Estimated by a model fitted to DFT

{"formula": "wurtzite AlN", "sg": "P63mc", "case": "complex of a Zr atom occupying an Al site and a Cr interstitial", "xc": "ML-predicted HSE06", "fixed-charge binding energy (q = +4) [eV]": -1.44}
{"formula": "SnO2", "sg": "P42/mnm", "case": "W migration by the interstitial mechanism, rutile, charge +5", "xc": "surrogate r2SCAN", "long-range migration barrier [eV]": 1.41}
{"formula": "orthorhombic Si2N2O", "case": "Ge_Si-S_O complex", "xc": "ML-HSE06", "energy released by the reaction Ge_Si(0) + S_O(0) → Ge_Si–S_O(0) [eV]": 0.52}
{"formula": "GaN", "case": "S_int in the -2 charge state, wurtzite", "xc": "ML-estimated HSE06", "migration enthalpy [eV]": 1.35}
{"formula": "m-HfO2", "case": "Re_Hf-Ti_Hf complex", "xc": "estimated HSE06", "binding energy at E_F = the conduction band's bottom [eV]": -0.71}
{"formula": "Au", "case": "Ta_Au + V_Au complex, fcc", "xc": "surrogate r2SCAN", "migration barrier [eV]": 1.12}
{"formula": "ZnS", "case": "0 state of vacancy-mediated Si_Zn (V_Zn partner), zinc-blende", "xc": "surrogate r2SCAN", "kinetic barrier to long-range diffusion [eV]": 2.09}
{"formula": "sphalerite ZnSe", "case": "Sc at a site normally held by Zn as a nearest neighbour of a single In atom replacing Zn", "xc": "estimated HSE06", "remark": "shallow levels aren't counted", "position of the +1/0 level above the VBM [eV]": 2.41}
{"formula": "4H-SiC", "case": "complex of Sc substituting for Si and Li occupying one C site at nearest-neighbour separation", "xc": "ML-predicted HSE06", "binding energy (positive if they attract) (Li_C(-1) + Sc_Si(-1) → Li_C–Sc_Si(-2)) [eV]": 0.55}
{"formula": "bixbyite In2O3", "sg": "Ia-3", "case": "Be_In-C_O complex", "xc": "estimated HSE06", "remark": "shallow levels aren't counted", "transition level above valence band (+5/+3) [eV]": 1.94}
{"formula": "β-Ga2O3", "case": "Sr_Ga-Sr_Ga complex", "xc": "surrogate HSE06", "binding energy (positive if they attract) (Sr_Ga(-1) + Sr_Ga(0) → Sr_Ga–Sr_Ga(-1)) [eV]": 0.31}
{"formula": "HfZrO4", "sg": "Pc", "case": "Fe on Zr's site next to Y on Hf's site, an ordered alloy", "xc": "ML-estimated HSE06", "remark": "shallow levels aren't counted", "transition level above valence band (-1/-2) [eV]": 1.39}
{"formula": "α-Al2O3", "case": "F on O's site next to interstitial Cu", "xc": "ML-HSE06", "binding energy (positive if they attract) (F_O(+1) + Cu_i(-1) → F_O–Cu_i(0)) [eV]": 1.78}
{"formula": "wurtzite BeO", "case": "Re substituting Be and migrating via a Be vacancy in the 0 charge state", "xc": "ML-predicted r2SCAN", "activation energy for migration [eV]": 2.85}
{"formula": "rhombohedral LaAlO3", "case": "vacant oxygen site beside gallium on the lanthanum site", "xc": "ML-predicted HSE06", "binding energy of the pair in charge state -2 [eV]": 0.73}
{"formula": "molybdenite (MoS2)", "sg": "P63/mmc", "case": "complex of La at a site normally held by Mo and a single Ag atom replacing Mo at nearest-neighbour separation", "xc": "ML-HSE06", "charge-conserving binding energy for Ag_Mo(0) + La_Mo(0) → Ag_Mo–La_Mo(0) [eV]": 1.04}
{"formula": "quartz-type GeO2", "case": "one Ga atom in place of a host Ge atom and an interstitial Cl atom side by side", "xc": "ML-predicted HSE06", "neutral-state association energy [eV]": 3.63}
{"formula": "β-Si3N4", "case": "1NN complex of the Zr-on-Si substitution with Al substituting for Si", "xc": "ML-HSE06", "remark": "shallow levels aren't counted", "position of the -2/-3 level above the VBM [eV]": 5.49}
{"formula": "monoclinic ZrO2", "sg": "P21/c", "case": "Sn substituting for Zr beside Si on the Zr site", "xc": "ML-predicted HSE06", "fixed-charge binding energy for Si_Zr(0) + Sn_Zr(-2) → Si_Zr–Sn_Zr(-2) [eV]": 0.66}
{"formula": "InGaZnO4", "sg": "P2/m", "case": "Ge_In-N_O complex, an ordered alloy", "xc": "ML-estimated HSE06", "remark": "shallow levels aren't counted", "+1/0 level, VBM-referenced [eV]": 1.52}
{"formula": "bixbyite Y2O3", "case": "Ga_Y-Sn_Y pair", "xc": "ML-predicted HSE06", "binding energy associated with Ga_Y(-2) + Sn_Y(-1) → Ga_Y–Sn_Y(-3) [eV]": 0.01}
{"formula": "α-quartz SiO2", "case": "C on Si's site next to Li on Si's site", "xc": "estimated HSE06", "binding energy (positive if they attract) (C_Si(0) + Li_Si(-1) → C_Si–Li_Si(-1)) [eV]": 1.38}
{"formula": "silicon", "case": "nearest-neighbour pair of a single S atom replacing Si and the Li interstitial", "xc": "estimated HSE06", "remark": "shallow levels aren't counted", "energy of the +1/0 transition below the conduction band bottom [eV]": 0.09}
{"formula": "hexagonal La2O3", "case": "Y occupying one La site immediately neighbouring an interstitial Na atom", "xc": "estimated HSE06", "remark": "shallow levels aren't counted", "location of ε(0/-1) above the valence band edge [eV]": 5.16}